1. cobalt arsenic sulfide (Pbca): ML-G0W0 with spin-orbit coupling predicted E_g 1.26 eV